Rough figures, taken from calculations and perturbed at random.

The approximate HSE06 prediction for the pair binding energy for neutral defects (positive if bound) of the H$_{\mathrm{i}}$-F$_{\mathrm{O}}$ associate in rhombohedral perovskite lanthanum aluminate is about 3.3 eV.
Approximate HSE06 predicts the pair binding energy for neutral defects (positive if bound) for the Zr$_{\mathrm{In}}$-Mo$_{\mathrm{In}}$ associate in bixbyite indium oxide (Ia$\bar{3}$) to be -0.29 eV.
Modelling the V$_{\mathrm{Al}}$-Si$_{\mathrm{Al}}$ associate in wurtzite aluminum nitride (remark: v_Al can rearrange into a lower defect) with approximate HSE06, one finds that the pair binding energy for neutral defects (positive if bound) is 4.75 eV.
If you need the pair binding energy for neutral defects (positive if bound) for a vacancy of Zn next to a vacancy of Zn in zinc-blende ZnS (F-43m) (remark: v_Zn–v_Zn(0) can rearrange into a lower defect; v_Zn–v_Zn can rearrange into a lower defect), approximate HSE06 gives about 1.4 eV.
The approximate HSE06 prediction for the pair binding energy for neutral defects (positive if bound) of Al on Y's site next to a vacancy of O in cubic Y2O3 (Ia-3) is 0.68 eV.
With exchange and correlation described by approximate HSE06, the pair binding energy for neutral defects (positive if bound) for the Sn$_{\mathrm{Ga}}$-F$_{\mathrm{O}}$ associate in β-gallium oxide (C2/m) is -0.47 eV.
Applied to the Ti$_{\mathrm{Al}}$-Li$_{\mathrm{Al}}$ associate in wurtzite aluminum nitride, approximate HSE06 gives the pair binding energy for neutral defects (positive if bound) as 3.2 eV.
The value we adopt for the approximate HSE06 pair binding energy for neutral defects (positive if bound) of C on N's site next to S on N's site in wurtzite AlN (P63mc) is 4.43 eV.
Property: pair binding energy for neutral defects (positive if bound); system: the Zn$_{\mathrm{Ga}}$-Si$_{\mathrm{Ga}}$ associate in zinc blende gallium arsenide; approximate HSE06 value: about 1.2 eV.
